Estimates, from a fitted model

For each compound: ML-estimated band gap [electron volts]; ML-estimated formation enthalpy [eV per atom]
K2Hg3S4 2.5 -0.68
Na2PtC4Br2N4 3.5 -0.22
Bi2Se2.05S0.95 0.40 -0.31
Mn2NBr 2.8 -0.70
Tb12MnGa3As3S28 2.0 -1.7
Sr0.75Mn0.25O 2.9 -2.8
Ba3InO4Br 3.7 -2.6
CsV2CrO7 1.9 -2.4
ScAlC0.5Si0.5O 1.1 -1.8
Li3P0.98As0.02O4 7.9 -2.7
TlGa0.18Y0.82S2 2.2 -1.5
Sn0.8In0.2S 1.3 -0.52
ErS2 2.0 -1.9
Ba2Ca0.75Sr0.25MoO6 2.7 -2.9
BaTiN2 1.6 -1.5
Cs2ZnSe8 1.9 -0.61